These calculated values have been blurred a little, so none is exact.

In the case of As- or P-site S at the In$_{0.5}$Ga$_{0.5}$As-on-InP(001) interface (1.43 x 10^14 cm^-2), the energy difference ΔE (As site in the bulk-like region of In$_{0.5}$Ga$_{0.5}$As minus main interfacial site) from approximate HSE is 0.0 eV.
Result for the O interstitial at the interface between GaP and the Si(001) substrate (1.69 x 10^14 cm^-2), approximate HSE level, E$_{rel}$ of an interstitial in the GaP interior vs. the main interface site: 1.6 eV.
For reference, the approximate r²SCAN energy difference ΔE (Ga site in the bulk-like region of GaAs minus main interfacial site) for Zn in place of Ga or In at the interface of In0.25Ga0.75As on GaAs(001) (1.56×10¹⁴ per cm²) is 0.1 eV.
Note that the approximate r²SCAN E$_{rel}$ (substitutional, Si atomic layer 3, main interface site = 0) for Be substituting for Ge or Si at the Si$_{0.75}$Ge$_{0.25}$/Si(001) heterointerface (1.69 x 10^14 cm^-2) (remark: the alloy is an ordered stand-in) is 0.3 eV.
The approximate r²SCAN number for the energy at the As site in the seventh atomic layer of GaAs relative to the main interface site of N in place of As at the interface of AlAs on GaAs(001) (1.56×10¹⁴ per cm²) is 1.26 eV.
For Tl substituting for Ge or Si at the Si$_{0.5}$Ge$_{0.5}$/Si(001) heterointerface (1.69 x 10^14 cm^-2) (remark: the alloy is an ordered stand-in), approximate HSE gives the dopant energy on the Si lattice site in the second Si$_{0.5}$Ge$_{0.5}$ atomic layer from the interface, relative to the primary interface site as about 0.0 eV.
The approximate r²SCAN number for the energy on the substitutional site in the fifth atomic layer of Si relative to the main interface site of Bi substituting for Ge or Si at the Si$_{0.75}$Ge$_{0.25}$/Si(110) heterointerface (1.19 x 10^14 cm^-2) (remark: the alloy is an ordered stand-in) is about -0.02 eV.
What does approximate HSE give for the energy difference ΔE (N site in the bulk-like region of AlN minus main interfacial site) of P replacing N at the interface between AlN and the GaN(0001) substrate (2.85 x 10^14 cm^-2)? 1.3 eV.
The predicted energy change on moving the dopant from the main interface site to the Si site in the sixth atomic layer on the Si$_{0.75}$Ge$_{0.25}$ side for gallium occupying germanium or silicon sites at the interface of silicon grown on (001)-oriented Si$_{0.75}$Ge$_{0.25}$ (1.66 x 10^14 cm^-2) (remark: the alloy is an ordered stand-in), using approximate r²SCAN, is 0.0 eV.
Question: For Si in place of Al or In at the interface of In0.5Al0.5As on InP(001) (1.43×10¹⁴ per cm²), what is the relative energy when substituting for In in the first InP atomic layer (main interface site = 0) in approximate HSE? Answer: about 0.1 eV.
For Cu as an interstitial at the interface of In0.5Ga0.5As on InP(001) (1.43×10¹⁴ per cm²), approximate HSE gives the energy difference, interfacial interstitial minus principal interface site as 0.0 eV.
For the ΔE vs. main interface site (In site, 3rd atomic layer of InP) for Sc in place of Ga or In at the interface of In0.5Ga0.5As on InP(001) (1.43×10¹⁴ per cm²), the approximate r²SCAN value is about -0.03 eV.
The approximate r²SCAN value of the ΔE vs. main interface site (Ge site, Ge interior) for N substituting for Ge at the interface between GaAs and the Ge(001) substrate (1.55 x 10^14 cm^-2) is 0.38 eV.
The ΔE vs. main interface site (Ge site, Ge interior) obtained with approximate r²SCAN for Se in place of Ge or Si at the interface of Ge on Si0.25Ge0.75(001) (1.59×10¹⁴ per cm²) (remark: the alloy is an ordered stand-in) is 0.1 eV.
If approximate HSE is used for the Na interstitial at the interface between Si$_{0.5}$Ge$_{0.5}$ and the Si(110) substrate (1.19 x 10^14 cm^-2) (remark: the alloy is an ordered stand-in), the resulting E$_{rel}$ of an interstitial in the Si$_{0.5}$Ge$_{0.5}$ interior vs. the main interface site is about 0.01 eV.
For N in place of As or P at the interface of In0.5Ga0.5As on InP(001) (1.43×10¹⁴ per cm²), the approximate r²SCAN energy on the P site in the fourth atomic layer of InP relative to the main interface site is 0.0 eV.
According to approximate r²SCAN, the ΔE vs. main interface site (Si site, Si interior) for S substituting for Ge or Si at the Si$_{0.5}$Ge$_{0.5}$/Si(110) heterointerface (1.19 x 10^14 cm^-2) (remark: the alloy is an ordered stand-in) equals about 0.10 eV.
